ML-r2SCAN predicts that WCaBa2O6 in P21/c, monoclinic has a low-frequency dielectric constant of 25.4. ML-r2SCAN gives a (101)-oriented surface of eta carbide (Fe2C) an Ead of H using r²SCAN of -0.18 eV. ML-r2SCAN predicts that AlIrEr in Pnma, orthorhombic has a shear modulus of elasticity of 40.7 GPa. ML-r2SCAN gives HTeOF5 in P-4m2, tetragonal a bulk elastic modulus of 15.8 GPa. ML-r²SCAN with HSE06's shift predicts that a-Ta-Sn-O (cation ratio Ta:Sn = 82:18) (remark: a learned potential made the glass; this method failed a lab check) has a predicted Tauc gap of 4.52 eV. ML-r²SCAN+rVV10 gives NiGe(011) covered by Al(111) (remark: this method failed a lab check) a W_sep of 2.01 J/m². ML-r2SCAN gives the (001) surface of BaY2O4 in Pnma a VBM depth below vacuum of 4.88 eV. ML-r2SCAN gives Fe-Co-Hf metallic glass (35 at.% Co and 24 at.% Hf, balance Fe) (remark: a learned potential made the glass) a gravimetric density of 10.51 g/cm3. ML-r²SCAN with HSE06 band edges gives Si on the Mg site (Si_Mg) in MgSiTe3 in P1, triclinic (under the most favorable growth conditions for the defect) (remark: further charges may be stable) an E_form (EF at midgap) of 1.08 eV. ML-r²SCAN+rVV10 gives Ti2AlN(10-10) on SrTiO3(100) (remark: this method failed a lab check) a W_sep of 1.50 J/m². ML-r2SCAN gives MgAlAu4Zn2 in R-3m a plasma frequency of 8.31 eV. ML-HSE06 predicts that a (001)-oriented surface of GaLaTe2 in P21/m, monoclinic (from the bulk band edges) has a VBM depth below vacuum of 4.70 eV.